1. BaAl4O7 (Pmn21), Na_Ba defect: ML-DD-RSH-CAM (remark: further charges may be stable) (0/-1) acceptor level above the valence band 2.53 eV
2. ZnGa2Se4 (I-4), Va_Se defect: ML-HSE06 (remark: further charges may be stable) (0/-1) acceptor level above the valence band 2.06 eV
3. Sr5Ga6O14 (P21/c), Dy_Sr defect: ML-HSE06 (remark: further charges may be stable; 4f levels left out) (0/-1) acceptor level above the valence band 4.69 eV
4. IrVTe (P213), Va_V defect: ML-HSE06 (remark: further charges may be stable) (0/-1) acceptor level above the valence band 0.53 eV
5. AgCuCdSnTe4 (I-4), Va_Cu defect: ML-HSE06 (remark: further charges may be stable) (0/-1) acceptor level above the valence band 0.04 eV
6. Ba3Al3As5 (R-3c), Te_As defect: ML-r2SCAN+rVV10 with HSE06 band edges (remark: further charges may be stable) (0/-1) acceptor level above the valence band 1.85 eV
7. ScInSe2 (R3m), Rh_Sc defect: ML-r2SCAN+rVV10 with HSE06 band edges (remark: further charges may be stable) (0/-1) acceptor level above the valence band 0.04 eV
8. NaHoF4 (C2/m), Mn_Ho defect: ML-r2SCAN with HSE06 band edges (remark: further charges may be stable; 4f levels left out) (0/-1) acceptor level above the valence band 4.45 eV
9. Ru2Ge3 (Pbcn), Zn on Ge's site: ML-DD-RSH-CAM (remark: further charges may be stable) (0/-1) acceptor level above the valence band 0.08 eV
10. Tl3AsSe4 (Pmn21), Tl vacancy: ML-r2SCAN+rVV10 with HSE06 band edges (remark: further charges may be stable) (0/-1) acceptor level above the valence band 0.14 eV
11. Cu2In2Se3S (C2), Ni_In defect: ML-r2SCAN with HSE06 band edges (remark: further charges may be stable) (0/-1) acceptor level above the valence band 0.42 eV
12. Cu3VO4 (P-43m), Cu_V defect: ML-r2SCAN with HSE06 band edges (remark: further charges may be stable) (0/-1) acceptor level above the valence band 0.89 eV
13. AgMg2GaS4 (I-42m), N_S defect: ML-r2SCAN with HSE06 band edges (remark: further charges may be stable) (0/-1) acceptor level above the valence band 1.02 eV
14. PrP5 (P21/m), Va_Pr defect: ML-DD-RSH-CAM (remark: further charges may be stable; 4f levels left out) (0/-1) acceptor level above the valence band 0.17 eV
15. Sr6CaZr(BO3)6 (R-3), Er on Zr's site: ML-HSE06 (remark: further charges may be stable; 4f levels left out) (0/-1) acceptor level above the valence band 0.70 eV
16. Cu6NbVTe8 (P-42m), Ti_Nb defect: ML-HSE06 (remark: further charges may be stable) (0/-1) acceptor level above the valence band 0.04 eV